tetragonal Y₂Mg₂Ag (space group #139) / ML-r²SCAN / permittivity at 633 nm (ε1) -7
orthorhombic NaBC₄O₈ (space group #63) / ML-r2SCAN shifted to the HSE06 gap / efficiency of an ideal solar cell 0.5 μm thick by direct absorption 0 %
tetragonal Pd₆GaSi (space group #123) / ML-r²SCAN / cohesive energy with spin-orbit coupling 4.5 eV/atom
triclinic Ba₂TiSnSi₂O₁₀ (space group #2), In replacing Sn, in the growth limit that most favours this defect / ML-r2SCAN with HSE06 band edges (remark: further charges may be stable) / formation energy with Fermi level at valence band top (charge -1) 2.7 eV
orthorhombic Na₂YMoO₄(SbO₄) (space group #73) / ML-r²SCAN / highest phonon frequency 974 cm-1
P63/mcm Zr5Ge3(10-10) on P4/nmm LaOF(001), fit 3 / ML-r2SCAN+rVV10 with HSE06 band edges (remark: this method failed a lab check) / hole barrier 4.2 eV
triclinic O₁₃H₁₂CrS₈ (space group #2) / ML-r²SCAN / mean field temperature 17 K
Cs2ZrSeS2 (space group Cmcm) / ML-r2SCAN+rVV10 shifted to the HSE06 gap / refractive index at 589 nm (along c) 2.5